Rough figures, taken from calculations and perturbed at random

alpha-Al2O3, complex of Si substituting for Al and the O interstitial at nearest-neighbour separation; approximate HSE06; -1/-3 level, VBM-referenced 7.3 eV
A-type La2O3, N at a site normally held by O and interstitial H side by side; approximate HSE06 (remark: the host may rearrange around N_O–H_i(+6); N_O–H_i(+6) may not be converged; N_O–H_i(+5) may not be converged); ε(+6/+5) − E_V 0.81 eV
monoclinic HfO2, Ta at a site normally held by Hf directly beside Lu on the Hf sublattice; approximate HSE06; ε(+1/0) − E_V 0.74 eV
wurtzite GaN, Zn_Ga substitution; approximate HSE06; transition level above valence band (0/-1) 0.26 eV
diamond cubic Si [Fd-3m], nearest-neighbour pair of the Au-on-Si substitution and the Na_i defect; approximate HSE06; transition level above valence band (-1/-2) 1.46 eV
monoclinic Ga2O3, Ca_Ga-Fe_Ga pair; approximate HSE06; +1/0 level, VBM-referenced 0.76 eV
wurtzite AlN [P63mc], Ti on Al's site next to interstitial H; approximate HSE06; +2/0 level, VBM-referenced 2.14 eV